{"formula": "Na2Bi(IO3)5", "sg": "Aem2", "xc": "ML-DFT-r2SCAN", "E(VB) − E(VB−1) [eV]": 0.014}